Rough figures, taken from calculations and perturbed at random.

The table lists the approximate r2SCAN (VASP, on a learned potential's structure, coarse mesh) ΔE_seg per defect for a Σ13(134) grain boundary in Mo with O in hole 3 and C for its roomy atom and its tight atom taken out as about -1.28 eV.
The approximate PBE0 binding energy ((Mg_Zn–Si_Zn)⁺² formed from Mg_Zn⁰ + Si_Zn⁺², positive if bound) for a Mg dopant on a Zn site paired with a Si dopant on a Zn site (Mg_Zn–Si_Zn) in zinc oxide (ZnO) is 0.05 eV.
In the case of Cl as an interstitial at the interface of Si0.75Ge0.25 on Si(001) (1.69×10¹⁴ per cm²) (remark: the alloy is an ordered stand-in), the site energy inside Si₀.₇₅Ge₀.₂₅ with respect to that inside Si from approximate HSE06 hybrid DFT is -0.06 eV.
At the approximate HSE06 hybrid DFT level, the energy of segregation to the interface from within GaAs for the Al₀.₅Ga₀.₅As/GaAs(001) heterostructure with an interfacial As atom replaced by S (1.56×10¹⁴ cm⁻²) is -0.2 eV.
With exchange and correlation described by approximate r2SCAN (VASP, relaxed), the electron barrier height shift for Sb substituting for Si on the film side of the interface between Si and amorphous Ti₀.₅₀Si₀.₅₀ (sample 3, site 4, coordinated by 7 Ti and 3 Si) is about 0.02 eV.
As for a N dopant on an O site paired with interstitial Cu (N_O–Cuᵢ) in α-Al₂O₃ (#167), the E(+2/+1) - E_VBM with approximate PBE0 comes out at about 2.13 eV.
Result for Heᵢ migration in magnesium oxide (MgO) (neutral), approximate HSE06 hybrid DFT level, ΔEm for 3D migration: 0.67 eV.
Density functional theory with approximate HSE06 + spin-orbit coupling puts the valence-band edge of AlAs above that of In₀.₂₅Ga₀.₇₅P for an AlAs/InₓGa₁₋ₓP (x = 0.25) heterostructure on a (001) Al₀.₅Ga₀.₅As substrate at -0.15 eV.
Approximate HSE06 hybrid DFT | a C dopant on an O site paired with a Sn dopant on an In site (C_O–Sn_In) in cubic In₂O₃ (remark: C_O–Sn_In(+5) may not be converged) | metastable E_CBM - E(+6/+5) | about 2.18 eV
For reference, the approximate PBE0 binding energy ((Oᵢ–Oᵢ)⁰ formed from Oᵢ⁰ + Oᵢ⁰, positive if bound) for interstitial O paired with interstitial O (Oᵢ–Oᵢ) in monoclinic ordered Hf₀.₅Zr₀.₅O₂ (#7, ordered alloy) is 0.26 eV.
